A fitted model's guesses for possibly hypothetical materials (not calculations)

With ML-r²SCAN+rVV10, we obtain for orthorhombic Rb2CoVS4 in Fddd, #70 a largest sphere-integrated spin magnetic moment of 1.97 Bohr magnetons.

With ML-BEEF-vdW, we obtain for tetragonal Cr2Pd9Cu in P4/mmm, #123 a magnetic moment of 0.000 μ_B/atom.

Calculations on tetragonal Sc6Mo16Si7 in I4/mmm, #139 with ML-r2SCAN yield a largest local moment of 0.190 Bohr magnetons.

Calculations on monoclinic RbLi2Rh2(BO3)3 in P2/c, #13 with ML-r2SCAN yield a vibrational free energy at 50 K of 96.5 meV atom⁻¹.

Calculations on NaNpGeO6 in P-31c with ML-r2SCAN yield an estimated minimum vertical band gap in the presence of SOC of 1.12 eV.

With ML-r2SCAN, we obtain for rhombohedral Sr2CaOsO6 in R3m, #160 a magnitude of the spin polarization at the Fermi level of 97.3 %.

With ML-r2SCAN, we obtain for Sr7Ta11CrGe7Au7 in Cm an electronic DOS at the Fermi energy of 0.395 per eV per atom.

Calculations on cubic LiSr4B3N6 in Im-3m, #229 with ML-r²SCAN shifted to the HSE06 gap yield a linear absorption coefficient (direct transitions, 589 nm) of 0.0 per μm.

With ML-r2SCAN, we obtain for rhombohedral Ba2NiRuGa6 in R-3m, #166 a speed of sound (longitudinal) of 4.31 km s⁻¹.

Calculations on hexagonal ScBaSbTe in P63mc, #186 with ML-r2SCAN yield a crystal binding energy relative to isolated atoms of 4.18 eV per atom.

Calculations on monoclinic Li3IrF7 in Cm, #8 with ML-PBEsol+U yield an ε0 − ε∞ of 3.78.

Calculations on orthorhombic Ga6CoPt5 in Cmmm, #65 with ML-r2SCAN yield a C13 of 164 GPa.

With ML-r2SCAN, we obtain for monoclinic Rb2AlGe3BO10 in Cm, #8 an elastic anisotropy (universal index) of 1.22.

With ML-r2SCAN, we obtain for Ba3CaBiO6 in C2 a band strength A of the most intense IR absorption of 1035 km/mol.

Calculations on RaCaTe2 in P63/mmc with ML-r²SCAN+rVV10 shifted to the HSE06 gap yield a refractive index for 589 nm light polarised normal to the c axis of 2.62.

With ML-r²SCAN+rVV10, we obtain for HfS2 (0001) on a Sr2Ta2O7 (010) substrate a shortest distance across the interface of 3.05 Å.

Calculations on monoclinic La8CN3 in C2/m, #12 with ML-r2SCAN yield a reflectivity at 550 nm of 36.6 %.

Calculations on tetragonal Ga9Co6Ir20 in I4/mmm, #139 with ML-r2SCAN yield a density of 16.6 g/cm³.

With ML-r2SCAN, we obtain for Pd5Pt6Bi in Immm a solar absorptance at zero transmittance of 27.6 %.

Calculations on cubic Zn6PtO8 in Fm-3m, #225 with ML-r²SCAN+U shifted to the HSE06 gap yield a direct absorption onset at α = 10 μm⁻¹ of 4.58 eV.

With ML-r2SCAN, we obtain for orthorhombic ZrSc2Pt2In3 in Amm2, #38 a reflectivity at 650 nm of 60.0 %.

Calculations on triclinic Mo7H6Cl2O3S in P-1, #2 with ML-r²SCAN+rVV10 yield a C12 of 27 GPa.

With ML-r²SCAN+rVV10, we obtain for orthorhombic FrCsNaAgCl4 in Cmcm, #63 a hole mass parallel to the c-axis of 2.76 mₑ.

With ML-r2SCAN, we obtain for rhombohedral La2Cu6ZnB in R-3m, #166 an imaginary part of the dielectric constant due to interband transitions at 1.25 eV of 31.4.